This document contains no calculations or measurements, only machine-learned estimates of what each named method would give. Some random noise has been added.

Applied to substitutional Sc on the Si site and the N_i defect on neighbouring sites in Si (Fd-3m), ML-predicted HSE06 gives the binding energy (neutral pair relative to its separate neutral parts, positive if bound) as 2.4 eV.
Property: relaxed work of separation (impurity left on the energetically preferred surface); system: the Ga(010)/fluorite-type NiSi2(110) boundary decorated with 3.9 F atoms per square nanometre (remark: not checked against measurements); ML-predicted r2SCAN value: about 1.0 J/m².
Here the trapping energy (energy released when the neutral cluster binds one more neutral interstitial) for a single Pd interstitial added to a cluster of one Se substituted next to a vacancy in Si (Fd-3m) is given by ML-predicted HSE06 as 3.68 eV.
The entry for the nearest-neighbour pair of the Mn_i defect and the Ag_i defect in GaP (F-43m) records the ML-predicted HSE06 binding energy (drop in energy from two distant neutral defects to one neutral pair) as 0.2 eV.
Note that the ML-predicted r2SCAN+rVV10 work of separation (relaxed, with the impurity staying on whichever surface gives the lower energy) for corundum-type Al2O3(0001) covered first with an amount of B equivalent to 0.42 ML and then with Ag(111) (remark: this method failed a lab check: a work of adhesion's change between two substrates) is 1.43 J/m2.
Applied to B at a site normally held by Ge sitting between the Pd2Ge film and the Ge(111) surface (remark: an idealized interface), ML-predicted r2SCAN gives the segregation energy (minimum dopant energy over interface sites minus its energy within the semiconductor) as 0.27 eV.
We consider Os(0001) deposited over 3.8e14 Si atoms per square centimetre on Al2O3(0001) (corundum structure) (remark: not checked against measurements), for which the ML-predicted r2SCAN relaxed work of adhesion is 1.40 J/m².
Within the ML-predicted r2SCAN approximation, the segregation energy (energy change on moving the dopant from inside the semiconductor to its most stable interface site) for interstitial Mn at the interface of RuO2 on Si(110) (remark: an idealized interface) takes the value about -0.1 eV.
The ML-predicted HSE06 functional places the binding energy (cost of moving the two defects far apart, all species neutral) for rhombohedral LaAlO3 containing Fe on the Al sublattice and the Al vacancy as nearest neighbours at 0.7 eV.
